# Properties predicted by machine learning for materials that may not exist (not calculations)

ML-r2SCAN meta-GGA run on As in the Mo matrix (T = 800 K) finished: Gibbs free energy of grain boundary segregation = -1.2 eV